Rough figures, taken from calculations and perturbed at random

1. orthorhombic Si2N2O, interstitial Cl atom in charge state -1: approximate r2SCAN migration barrier (along [0 0 1]) 0.38 eV
2. rhombohedral LaAlO3, nearest-neighbor pair of magnesium substituting for aluminum and calcium replacing a lanthanum atom: approximate HSE06 (remark: the host may rearrange around Ca_La–Mg_Al(+2)) stabilization energy of the pair in Ca_La(+1) + Mg_Al(+1) → Ca_La–Mg_Al(+2) 0.61 eV
3. 4H-SiC, Si-site vacancy adjacent to a vanadium-on-Si substitution: approximate HSE06 (remark: vanadium_Si–v_Si can rearrange into a lower defect; v_Si can rearrange into a lower defect) binding energy (positive if they attract) (vanadium_Si(-1) + v_Si(-2) → vanadium_Si–v_Si(-3)) 0.21 eV
4. litharge-type SnO, Si(i) in the +2 charge state: approximate r2SCAN (remark: r2SCAN's barrier changed by +0.76 eV from the smaller supercell to the larger, so it may not be converged in the cell's size; The r2SCAN search in 216 sites also met a path whose top is at only about 1.3 eV) migration barrier (within the (0 0 1) plane) 2.05 eV
5. YF3 in Pnma, H interstitial carrying total charge -1, orthorhombic: approximate r2SCAN migration barrier (in all three dimensions) 0.79 eV
6. monoclinic HfO2 in P21/c, Ba on Hf's site next to Si on Hf's site: approximate HSE06 (remark: the host may rearrange around Ba_Hf–Si_Hf(+1); a lower state of Ba_Hf–Si_Hf(+1) may be missing; the host may rearrange around Ba_Hf–Si_Hf(0)) position of the +1/0 level above the VBM 0.97 eV
7. InGaZnO4 in P2/m, N substituting for O and a single F atom replacing O side by side, an ordered alloy: approximate HSE06 E(+3/+1) − E_VBM 0 eV
8. cubic Y2O3, Ca on Y's site next to Ge on Y's site: approximate HSE06 (remark: some electrons of Ca_Y–Ge_Y(-3) may be the host's own) ε(-2/-3) above the valence band maximum 5.67 eV
9. β-Ga2O3, Mg_i in the +2 charge state: approximate HSE06 activation energy for migration (along [0 1 0]) 0.8 eV
10. monoclinic ZrO2 in P21/c, H interstitial as a nearest neighbour of the Si-on-Zr substitution: approximate HSE06 binding energy associated with Si_Zr(0) + H_i(+1) → Si_Zr–H_i(+1) 0.87 eV
11. silicon, Se replacing a Si atom beside S in place of one Si atom: approximate HSE06 binding energy (attraction positive) for S_Si(+1) + Se_Si(+1) → S_Si–Se_Si(+2) 2.41 eV
12. zinc-blende GaAs in F-43m, S_As substitutional defect with Si occupying one As site as its nearest neighbour: approximate HSE06 binding energy for all-neutral constituents 1.23 eV
13. Hf0.5Zr0.5O2 in hafnia's polar orthorhombic form, with Hf and Zr in alternate (001) planes, V_O defect immediately neighbouring the Al_Zr substitutional defect: approximate HSE06 association energy for Al_Zr(-1) + v_O(-2) → Al_Zr–v_O(-3) -0.03 eV
14. sphalerite ZnSe, nearest-neighbour pair of a vacancy left by a missing Zn atom and substitutional Cl on the Se site: approximate HSE06 (remark: the host may rearrange around Cl_Se–v_Zn(+1)) transition level above valence band (+1/-1) 0.48 eV
15. hexagonal La2O3, O interstitial paired with an extra H atom between lattice sites at nearest-neighbour distance: approximate HSE06 (remark: the host may rearrange around H_i–O_i(-3); H_i–O_i(-3) may not be converged) E(-1/-3) − E_VBM 4.22 eV
16. diamond, Sn_C substitution beside Mg at a C site: approximate HSE06 (0/-1) level measured from the valence band maximum 4.38 eV
17. bulk 2H-WS2, K_int, q = +1: approximate r2SCAN (remark: r2SCAN's barrier changed by -0.36 eV from the smaller supercell to the larger, so it may not be converged in the cell's size) hopping barrier for long-range diffusion (within the (0 0 1) plane) 1.7 eV
18. 2H-WSe2, empty W lattice site in the first coordination shell of the O-on-Se substitution: approximate HSE06 thermodynamic charge transition level (0/-1) from the valence band 0.31 eV
19. zircon-type HfSiO4, La_Hf substitution paired with Ti in place of one Hf atom: approximate HSE06 binding energy of the neutral pair 0.17 eV
20. ZnTe, Ca(i) carrying total charge +2, zinc-blende: approximate r2SCAN migration barrier (in all three dimensions) 1.63 eV
21. zircon (ZrSiO4), vacancy of O next to interstitial H: approximate HSE06 complex binding energy, v_O(-2) + H_i(-1) → v_O–H_i(-3) 0.43 eV
22. wurtzite ZnO, nearest-neighbor pair of a Zn atom at an interstitial site and Mg on the Zn site: approximate HSE06 (remark: Mg_Zn–Zn_i(+2) has rearranged away from the named sites) binding energy, neutral complex from neutral partners 0.38 eV
23. zinc-blende BAs, C at an As site paired with the B vacancy: approximate HSE06 complex binding energy for total charge 0 1.11 eV
24. wurtzite BeO in P63mc, F on O's site next to a vacancy of Be: approximate HSE06 complex binding energy for total charge +2 -0.04 eV